Surrogate-model predictions

crystal, method, remark, work of separation [J/m²]
Fm-3m Pt(100) on P63/mmc Ti(0001), ML-estimated r2SCAN+rVV10, -, 6.7
I4/mcm Ta2Ni(110) on Pm-3m VTc(110), ML-estimated r2SCAN+rVV10, -, 5.3
LaMg (110) [Pm-3m]/Nb (100) [Im-3m] stack, ML-estimated r2SCAN+rVV10, -, 2.7
Lu (0001) [P6_3/mmc]/Zr2N2S (0001) [P6_3/mmc] stack, ML-estimated r2SCAN+rVV10, this method failed a lab check: work of separation, 3.6
PdCoO2 (01-12) [R-3m]/Au (100) [Fm-3m] stack, ML-estimated r2SCAN+rVV10, -, 1.6
Ti5Te4 (110) [I4/m]/Ca2Si (001) [Pnma] stack, ML-estimated r2SCAN+rVV10, this method failed a lab check: work of separation, 0.8
Fm-3m CaF2(110) on Fm-3m Na2Se(110), ML-estimated r2SCAN+rVV10, -, 0.6
W (100) [Pm-3n]/YGe3 (010) [Cmcm] stack, ML-estimated r2SCAN+rVV10, -, 4.1